Machine-learning estimates, not calculations

Within ML-estimated HSE06, B on the Si sublattice and a single Be interstitial on neighbouring sites in 4H-SiC (remark: shallow levels aren't counted) is found to have a transition level above valence band (+1/-1) of 2.76 eV.
A complex of a Nb atom occupying a Hf site and W substituting for Hf in monoclinic HfO2 was studied in estimated HSE06 (remark: shallow levels aren't counted), where its +2/+1 charge-state transition energy above the VBM equals 3.3 eV.